# Neural-network predictions for possibly hypothetical materials

orthorhombic SrLaSi$_{2}$ in Cmcm, La_Sr + Sr_La antisite pair, charge: 0 by ML-DFT-r2SCAN → energy to exchange two nearby atoms 0.20 eV
hexagonal La$_{3}$Mn$_{4}$Ba$_{4}$ in P6/m, Mn_Ba + Ba_Mn antisite pair, charge: 0 by ML-DFT-r2SCAN → energy to exchange two nearby atoms 1.82 eV
monoclinic TiScO$_{4}$ in C2/m, Ti_Sc + Sc_Ti antisite pair, charge: 0 by ML-r²SCAN+U → energy to exchange two nearby atoms 0.15 eV
cubic Ti$_{3}$Zn in Pm$\bar{3}$m, Zn_Ti + Ti_Zn antisite pair, charge: 0 by ML-DFT-r2SCAN → energy to exchange two nearby atoms 0.82 eV